Estimates, from a fitted model

Columns: ML-estimated bandgap [electron volts]; ML-estimated Debye θ [kelvins]; ML-estimated melting point [kelvins]; ML-estimated formation enthalpy per atom [eV atom⁻¹]; ML-estimated shear modulus G [GPa]
Zn6Si7 is 0.9, 405, 802, 0.00, 43.7
LiMgP0.9V0.1O4 is 4.4, 689, 1444, -2.8, 61
Ba3GdB3O9 (P6_3cm, #185) is 5.7, 373, 1779, -3.2, 39.8
La2Ga4O9 is 4.3, 446, 1908, -2.8, 56
Ce4Ag2Se7 (cerium silver selenide) is 1.7, 212, 1680, -1.8, 25.8
Ta0.4V3.6Ag2O11 (tantalum vanadium silver oxide) is 2.0, 319, 1062, -2.0, 26.2
BeCu2GeTe4 is 0.9, 253, 1054, -0.22, 27.3
Cs3Nb9(SeO8)4 is 3.4, 331, 1286, -2.3, 34.7
H7C2BrSeO5 is 3.8, 254, 400, -0.74, 8.1
CoTi0.95V0.05Sb is 0.9, 412, 1708, -0.64, 75
Ba2GdGaS5 (barium gadolinium gallium sulfide) is 3.2, 253, 1627, -2.0, 26.5
NaCdCO3Cl is 4.9, 306, 1077, -1.7, 20.4
La2Te2.4O0.6 is 1.4, 198, 1759, -2.3, 24.5
Sr1.92Ba0.08CoReO6 is 0.70, 382, 1665, -2.4, 56
Rb4Pd3Br12Pb is 1.5, 130, 688, -1.2, 7.0
magnesium germanium phosphide is 2.1, 400, 1318, -0.41, 32.9
SbTeCo is 0.26, 332, 1258, -0.26, 67
Tb3GaS6 (terbium gallium sulfide) is 2.8, 290, 1649, -2.0, 32.9
Cs3AsW3O13 is 3.5, 251, 1121, -2.2, 24.8
Li0.291Rb0.679Ni0.42Mn1.61O4 is 1.4, 394, 1524, -1.9, 37.6
La3InGe0.125Sn0.375S7 is 2.4, 269, 1549, -1.8, 26.0
CaLu2Se0.8S3.2 is 2.8, 267, 1934, -2.3, 32.6
Te0.9Se0.1 is 0.47, 152, 667, -0.03, 15.5
In2GePbSe6 is 1.6, 173, 983, -0.51, 15.3